crystal	space group	system	functional	remark	result
SrCaO2	I4_1/amd	Cl substitutional on O, in the growth regime where the defect forms most readily	ML-r²SCAN with HSE06 band edges	further charges may be stable	formation energy with Fermi level in mid gap 0.20 eV
MgZnSn2As4	I-4	Zn monovacancy, in the growth regime where the defect forms most readily	ML-r²SCAN+rVV10 with HSE06 band edges	further charges may be stable	formation energy with Fermi level in mid gap 1.76 eV
SrYAsSe	R3m	Y antisite on the Sr site, in the growth regime where the defect forms most readily	ML-r²SCAN+rVV10 with HSE06 band edges	further charges may be stable	formation energy with Fermi level in mid gap -0.52 eV
SrHfO3	I4/mcm	H interstitial defect	an ML model of the study of a defect (r²SCAN, against HSE06's band edges)	further charges may be stable	defect's formation energy in mid-gap, under the growth that favours it 1.20 eV
MgZnTe2	P-4m2	native Mg interstitial, in the growth regime where the defect forms most readily	ML-r²SCAN+rVV10 with HSE06 band edges	further charges may be stable	formation energy with Fermi level in mid gap 1.59 eV
Sc11Nb3O24	P1	Ge substitutional on Sc	an ML model of the study of a defect (r²SCAN, against HSE06's band edges)	further charges may be stable	defect's formation energy in mid-gap, under the growth that favours it -0.06 eV
Y2Ga4Cu2SO14	C2/c	H interstitial defect, in the growth regime where the defect forms most readily	ML-r²SCAN with HSE06 band edges	further charges may be stable	formation energy with Fermi level in mid gap 0.51 eV
Mg5Zn3Cu2B2S12	Fdd2	Zn on Mg's site, in the growth that favours it most	ML-r²SCAN with HSE06 band edges	further charges may be stable	formation energy with Fermi level in mid gap -0.04 eV